A fitted model's guesses for possibly hypothetical materials (not calculations).

[ML-DFT-r2SCAN] Zn₅Al₁₆Ti₂Hf₂ (P4/mmm, tetragonal): ωp,max = 4.65 eV
[ML-DFT-r2SCAN] Cu₂₁Fe₂₄Mn₃Sc₄ (C2/c, monoclinic): ωp,max = 3.56 eV
[ML-r2SCAN+rVV10 with HSE06 band edges] Pm-3m VRh3(111) on Pbcn MgNb2O6(100) (remark: this method failed a lab check): φBp = 3.83 eV
[ML-DFT-r2SCAN] GaZnMgBa (R3m, rhombohedral): colour parameter L* = 76.0
[ML-r2SCAN+rVV10] Fm3̄m MgSe(100)/Fm3̄m AgCl(100) junction: interface dipole potential step ΔV = -0.22 eV
[ML-DFT-r2SCAN] Mo₂VP₂S₁₁IO₅ (Pnma, orthorhombic): predicted band gap volume deformation potential = 0.54 eV
[ML-DFT-r2SCAN] BiKO₂ (R3̄c, rhombohedral): electronic polarisability = 9.0 Å³ per formula unit
[ML-r2SCAN + spin-orbit coupling] S₃₂H₂₆O₂ (P1̄, triclinic): conduction band spin splitting parameter αc = 0.0000 eV Å
[ML-DFT-HSE06] Ga₂ZnSrS₅ (Pna2₁, orthorhombic): electronic polarisability = 27.4 Å³ per formula unit
[ML-DFT-HSE06] RbK2Ho(PO4)2 (P-3m1): electronic polarisability = 17.2 Å³ per formula unit
[ML-r2SCANh] V₁₇Ti₅Cu₂O₄₈ (C2, monoclinic): net magnetic moment μ = 0.082 Bohr magnetons per atom
[ML-r2SCAN+U shifted to the HSE06 gap] Mo₂Cr₃Mn₃O₁₆ (R3̄, rhombohedral): predicted excess of the optical onset over the energy gap = 0.079 eV